Estimated by a model fitted to DFT

SiC in P63mc, mobile interstitial I in charge state -1, 4H; surrogate r2SCAN; activation energy for migration 1.34 eV